# Properties predicted by machine learning for possibly hypothetical materials (not calculations)

Calculations on monoclinic ordered MgAl0.9In0.2Ga0.9Te4 (C2/m) with ML-r2SCAN+rVV10 yield a compression modulus of 29.3 GPa.
Calculations on rhombohedral Ir3Sc4Ni4BeGa3 (R3m) with ML-r2SCAN yield a compression modulus of 162 GPa.
Calculations on Pr16Si3GeSb8Se4 (P-4m2) with ML-r2SCAN+rVV10 yield a compression modulus of 66 GPa.
With ML-r2SCAN, we obtain for tetragonal Li6Zn2Sn3Ge3O17 (I-4) a compression modulus of 89 GPa.
Calculations on monoclinic Sr2PN3 (C2/m) with ML-r2SCAN yield a compression modulus of 104 GPa.
Calculations on monoclinic Cs2RbCo3O6 (Pm) with ML-r2SCAN+U yield a compression modulus of 40.5 GPa.
Calculations on orthorhombic LuSeGa (Pnma) with ML-r2SCAN yield a compression modulus of 70 GPa.
With ML-r2SCAN, we obtain for hexagonal Y6Ag2Tb (P-62m) a compression modulus of 49.0 GPa.